Estimates, from a fitted model

Columns: ML-estimated electrical resistivity [μΩ cm]; ML-estimated enthalpy of formation [eV/atom]
AgEuGa₂ is 59 -0.47